## AlGaS3 in Cc, no. 9
ML-r²SCAN+rVV10 results
hole mass: 1.6 m_e

## RbNaBeBr4 in P21/m
ML-r²SCAN+rVV10 results
hole mass: 1.6 m_e

## C16H14F3N3O3 in P1, no. 1
ML-r²SCAN+rVV10 results
hole mass: 12 m_e

## K4Si2As4Pd2S17 in P-3, no. 147
ML-r²SCAN+rVV10 results
hole mass: 3.2 m_e

## Be8Zn8Te3Se9O4 in P-1
ML-r²SCAN, without spin-orbit coupling, averaged at 300 K, over all directions results
direction-averaged hole mass: 0.6 m_e

## CrPuS4(SH)2 in R3
ML-r2SCAN results
hole mass: 2.3 m_e

## InZnAgO3 in Cm, no. 8
ML-r²SCAN+rVV10 results
hole mass: 1.9 m_e

## In17Al15O48 in P-1
ML-r2SCAN results
hole mass: 8 m_e

## HfAg2Si3O9 in P6_3/m, no. 176
ML-r2SCAN results
hole mass: 6 m_e

## Cs2Hg2PdCl8 in C2/m
ML-r²SCAN+rVV10 results
hole mass: 8 m_e

## HgCu4CdGe2Se2O6 in Cm, no. 8
ML-HSE06 with spin-orbit coupling where it matters, averaged at 300 K, over all directions results
⟨m_h*⟩ (HSE06): 1.7 m_e

## C6H15SrN9O3 in Cc, no. 9
ML-r²SCAN+rVV10 results
hole mass: 14 m_e